# Surrogate-model predictions for known or invented materials

With ML-r²SCAN+rVV10, we obtain for CaSrPd (space group C2/m) a bare plasma frequency ω_pl of 2.92 eV.